Within an ML model of a dielectric-dependent hybrid + SOC, a β-(In<sub>0.25</sub>Ga<sub>0.75</sub>)<sub>2</sub>O<sub>3</sub>/β-(Al<sub>0.625</sub>Ga<sub>0.375</sub>)<sub>2</sub>O<sub>3</sub> heterostructure grown on β-Ga<sub>2</sub>O<sub>3</sub>(−201) (remark: this method failed a lab check) is found to have a conduction band offset (second layer relative to the first layer) of 1.21 eV. Within an ML model of a dielectric-dependent hybrid + SOC, a BiGaO<sub>3</sub>/Ba<sub>0.5</sub>Pb<sub>0.5</sub>TiO<sub>3</sub> heterostructure grown on SrTiO<sub>3</sub>(001) (remark: this method failed a lab check) is found to have a conduction band offset (second layer relative to the first layer) of -0.60 eV. a β-(In<sub>0.125</sub>Ga<sub>0.875</sub>)<sub>2</sub>O<sub>3</sub>/β-Al<sub>0.25</sub>In<sub>0.25</sub>Ga<sub>1.5</sub>O<sub>3</sub> heterostructure grown on β-Al<sub>0.5</sub>In<sub>0.25</sub>Ga<sub>1.25</sub>O<sub>3</sub>(−201) was studied in an ML model of a dielectric-dependent hybrid + SOC (remark: this method failed a lab check), where its conduction band offset (second layer relative to the first layer) equals 0.15 eV. Within an ML model of a dielectric-dependent hybrid + SOC, PbHf0.25Ti0.75O3/Ba0.5Ca0.5ZrO3 on Ba0.5Ca0.5ZrO3(001) (remark: this method failed a lab check) is found to have a conduction band offset (second layer relative to the first layer) of 1.80 eV. a β-(Al<sub>0.375</sub>Ga<sub>0.625</sub>)<sub>2</sub>O<sub>3</sub>/β-Al<sub>0.75</sub>In<sub>0.25</sub>GaO<sub>3</sub> heterostructure grown on β-Al<sub>0.5</sub>In<sub>0.25</sub>Ga<sub>1.25</sub>O<sub>3</sub>(010) was studied in an ML model of a dielectric-dependent hybrid + SOC (remark: this method failed a lab check), where its conduction band offset (second layer relative to the first layer) equals -0.24 eV. a PbHfO<sub>3</sub>/AgNbO<sub>3</sub> heterostructure grown on KNbO<sub>3</sub>(001) was studied in an ML model of a dielectric-dependent hybrid + SOC (remark: this method failed a lab check), where its conduction band offset (second layer relative to the first layer) equals -0.83 eV. a KTaO<sub>3</sub>/SrSn<sub>0.25</sub>Ti<sub>0.75</sub>O<sub>3</sub> heterostructure grown on KTa<sub>0.75</sub>Nb<sub>0.25</sub>O<sub>3</sub>(001) was studied in an ML model of a dielectric-dependent hybrid + SOC (remark: this method failed a lab check), where its conduction band offset (second layer relative to the first layer) equals 0.13 eV. a β-AlIn<sub>0.5</sub>Ga<sub>0.5</sub>O<sub>3</sub>/β-(In<sub>0.125</sub>Ga<sub>0.875</sub>)<sub>2</sub>O<sub>3</sub> heterostructure grown on β-AlIn<sub>0.25</sub>Ga<sub>0.75</sub>O<sub>3</sub>(010) was studied in an ML model of a dielectric-dependent hybrid + SOC (remark: this method failed a lab check), where its conduction band offset (second layer relative to the first layer) equals -0.26 eV.